# A fitted model's guesses for possibly hypothetical materials

ML-r²SCAN+rVV10 run on In2Ag3S7 (P-3), (10-10) surface finished: surface energy = 0.44 J/m^2
ML-r²SCAN+rVV10 run on Mg₂PtS (Fmmm), (331) slab finished: surface energy = 0.81 J/m^2
ML-DFT (r2SCAN) run on Ti₃IrN (P2₁3), (110) slab finished: surface energy = 2.48 J/m^2
ML-DFT (r2SCAN) run on SrPd₂Bi (Fm3̄m), (100) slab finished: surface energy = 0.58 J/m^2
ML-DFT (r2SCAN) run on Y₅Sn (Cmcm), (010) slab finished: surface energy = 0.94 J/m^2
ML-DFT (r2SCAN) run on La2AgAu2 (P4/mbm), (201) surface finished: surface energy = 0.83 J/m^2
ML-DFT (r2SCAN) run on Ir₂MnIn (Fm3̄m), (111) slab finished: surface energy = 2.08 J/m^2
ML-DFT-LDA run on In₃Bi₆Rh₇ (P6₃/mmc), (101̄0) slab finished: surface energy = 1.03 J/m^2